Approximate values from a learned model for real and hypothetical materials.

[ML-r²SCAN] SrMg3SnN4 in Cm: highest e31,f under substrate clamping = 1.16 C m⁻²
[ML-r²SCAN] monoclinic PtLi3F7 in Cm: highest e31,f under substrate clamping = 0.174 C m⁻²
[ML-r²SCAN+U and HSE06] hexagonal W3Ni2O8 in P63mc: highest e31,f under substrate clamping = 0.55 C m⁻²
[ML-r²SCAN] tetragonal SrLiPS4 in I-4: highest e31,f under substrate clamping = 0.74 C m⁻²
[ML-r²SCAN+rVV10 and r²SCAN] monoclinic Bi2ZnTeSe3 in Pm: highest e31,f under substrate clamping = 0.63 C m⁻²
[ML-r²SCAN+U and HSE06] Sr2TaFe2O3F8 in Cc: highest e31,f under substrate clamping = 0.61 C m⁻²
[ML-r²SCAN and HSE06] Ba2Pu3Hg6Cl2F26 in C2: highest e31,f under substrate clamping = 0.216 C m⁻²
[ML-r²SCAN and HSE06] orthorhombic Na3GdSn3S9 in Ama2: highest e31,f under substrate clamping = 0.321 C m⁻²
[ML-r²SCAN+rVV10 and r²SCAN] monoclinic Ga2Ag2TeSe3 in C2: highest e31,f under substrate clamping = 0.284 C m⁻²
[ML-r²SCAN+U and HSE06] monoclinic Cr8Zn9Zr3Sr4O35 in C2: highest e31,f under substrate clamping = 0.77 C m⁻²
[ML-r²SCAN+U and HSE06] monoclinic Nb2Mn4O9 in Cc: highest e31,f under substrate clamping = 1.07 C m⁻²
[ML-r²SCAN+rVV10 and r²SCAN] orthorhombic MgBa2SbAs in Cmc21: highest e31,f under substrate clamping = 0.58 C m⁻²
[ML-r²SCAN] trigonal MoScLaS6 in P312: highest e31,f under substrate clamping = 0.57 C m⁻²
[ML-r²SCAN+rVV10 and r²SCAN] tetragonal Hg2Ag2SiS5 in P-4: highest e31,f under substrate clamping = 0.87 C m⁻²
[ML-r²SCAN] cubic MoSF in F-43m: highest e31,f under substrate clamping = 0.254 C m⁻²
[ML-r²SCAN+U and HSE06] monoclinic Mn4Ti2Ca2H2O15 in Pc: highest e31,f under substrate clamping = 0.52 C m⁻²